These notes report only estimates from a machine-learned model of what the named methods would give, not calculations or measurements. Some random noise has been added.

What does ML-predicted HSE06 give for the neutral-state binding energy of the first-neighbour pair formed by Ba on the B sublattice and one B atom in an interstitial position in bulk hexagonal BN? about 9.71 eV.
The defect-pair binding energy (all species neutral, positive for attraction) for one Li atom in an interstitial position in the first coordination shell of a single O interstitial in CdTe, according to ML-predicted HSE06, is 1.5 eV.
In the ML-predicted HSE06 description of a vacant site bordered by one As and one Sb in substitutional positions in Si (Fd-3m) (remark: all defects neutral), the total cluster binding energy is 3.7 eV.
For a system consisting of a dopant-vacancy complex of composition PGa3V in germanium, the ML-predicted HSE06 total neutral-cluster binding energy is 2.82 eV.
The ML-predicted r2SCAN data give the interface segregation energy (lowest-energy interface site minus semiconductor bulk site) for Ga on a host lattice site at the junction of ZrGe2 and Si(001) (remark: an idealized interface) as -1.0 eV.
Based on ML-predicted r2SCAN, the segregation energy (negative when the best interface site is more stable than a site inside the semiconductor) for Mg occupying one Si site at the buried interface of TaRu-covered Si(111) (remark: an idealized interface) is estimated at -3.00 eV.
The short answer is that the ML-predicted r2SCAN relaxed film-substrate work of separation for the Sn(100)/zircon-type ZrSiO4(101) stack with F impurities at 5.7e14 cm⁻² between the layers (remark: not checked against measurements) is 1.49 J/m².
Result for one Nb atom in place of a host B atom and an interstitial Au atom on neighbouring sites in zinc-blende BAs (remark: all defects neutral), ML-predicted HSE06 level, binding energy: 4.2 eV.
Next is Al occupying one Si site in the interfacial region of YGe/Si(001) (remark: an idealized interface), where ML-predicted r2SCAN puts the minimum segregation energy (interface minus semiconductor interior, at the most favourable site) at -0.9 eV.
With exchange and correlation described by ML-predicted HSE06, the pair binding energy (neutral charge states, negative if unbound) for a pair of adjacent defects in Si (Fd-3m) comprising Br at a site normally held by Si and one C atom in an interstitial position is 1.8 eV.
Property: association energy (energy released on pairing, with all species neutral); system: InGaZnO4 with one N atom in place of a host O atom sitting right next to an extra Na atom between lattice sites; ML-predicted HSE06 value: 2.2 eV.
Within the ML-predicted r2SCAN approximation, the interface segregation energy (referenced to the dopant inside the semiconductor, negative if the best interface site attracts it) for one Cr atom in an interstitial position at the interface that Ge(001) forms with Cd (remark: an idealized interface) takes the value about -1.28 eV.
For the solute segregation energy (energy with the dopant at its preferred interface site less that with it in the semiconductor) of P substituting for Si placed at the Os-on-Si(111) interface (remark: an idealized interface), ML-predicted r2SCAN yields -0.7 eV.
The short answer is that the ML-predicted r2SCAN segregation energy (minimum dopant energy over interface sites minus its energy within the semiconductor) for the Hf5Ge3/SiGe(110) heterointerface hosting Sb at a site normally held by Si (remark: an idealized interface) is about -0.5 eV.
What does ML-predicted HSE06 give for the pair binding energy of quartz-type GeO2 with interstitial Pd sitting right next to interstitial Au (remark: all defects neutral)? 2.7 eV.
Modelling Si2N2O (Cmc21) containing the Sb_O substitutional defect and substitutional Sn on the N site as nearest neighbours with ML-predicted HSE06, one finds that the neutral-pair binding energy (positive when the pair is more stable than its separate neutral parts) is about 1.5 eV.
ML-predicted HSE06 puts the stepwise interstitial binding energy for interstitial Pd held at the vacancy-dopant cluster C2V in Ge (Fd-3m) (remark: all defects neutral) at 3.2 eV.
